Approximate values from a learned model for materials that may not exist (not calculations)

crystal	symmetry	system	functional	surface energy [J/m²]
Ca4GeTe2	I-42d	(112) surface	ML-r2SCAN meta-GGA	0.6